Surrogate-model predictions

According to surrogate r²SCAN+rVV10, P21/m HfTe3(001) on I4/m CsAgO(110) (remark: this method failed a lab check: work of separation) has an interfacial work of separation of 0.38 J m-2.
At the surrogate r²SCAN+rVV10 level, a tetragonal Ba2Nb5O9 (001)/tetragonal InGaAs2 (001) [zincblende (100)] stack (remark: this method failed a lab check: work of separation) shows an interfacial work of separation of 1.27 J m-2.
At the surrogate r²SCAN+rVV10 level, Fm-3m Pb(111) on Pm-3m MgAu(110) shows an interfacial work of separation of 1.32 J m-2.
At the surrogate r²SCAN+rVV10 level, a cubic Cs2SnCl6 (100)/orthorhombic ZnSiN2 (010) stack shows an interfacial work of separation of 0.29 J m-2.
According to surrogate r²SCAN+rVV10, an orthorhombic InPO4 (011)/t-HfO2 (100) stack has an interfacial work of separation of 1.56 J m-2.
According to surrogate r²SCAN+rVV10, Fm-3m TiC(100) on Pm-3m CsBr(110) (remark: this method failed a lab check: work of separation) has an interfacial work of separation of 0.32 J m-2.
At the surrogate r²SCAN+rVV10 level, Pd (111) in contact with MoO2 (010) (remark: this method has passed no lab check, and failed one on pairs that react) shows an interfacial work of separation of 1.31 J m-2.
According to surrogate r²SCAN+rVV10, a cubic Co2MnGa (100)/ReO3-type UO3 (100) stack (remark: this method failed a lab check: work of separation) has an interfacial work of separation of 2.19 J m-2.
According to surrogate r²SCAN+rVV10, Al3Sc (111) in contact with MoN (10−11) (remark: this method has passed no lab check, and failed one on pairs that react) has an interfacial work of separation of 3.35 J m-2.
At the surrogate r²SCAN+rVV10 level, an orthorhombic LaBO3 (011)/trigonal GeO2 (10-10) stack shows an interfacial work of separation of 1.82 J m-2.
According to surrogate r²SCAN+rVV10, P63/mmc V2AlC(0001) on Pbcn CaNb2O6(100) (remark: this method failed a lab check: work of separation) has an interfacial work of separation of 0.45 J m-2.
According to surrogate r²SCAN+rVV10, a Fe2P-type Pd2Si (11-21)/tetragonal FeF2 (101) stack (remark: this method failed a lab check: work of separation) has an interfacial work of separation of 0.98 J m-2.